Estimated by a model fitted to DFT

{"compound": "monoclinic HfO2", "system": "Fe-on-Hf substitution next to a single Ba atom replacing Hf", "method": "ML-estimated HSE06", "remark": "shallow levels aren't counted", "ε(-3/-4) measured down from the conduction band edge [eV]": 1.72}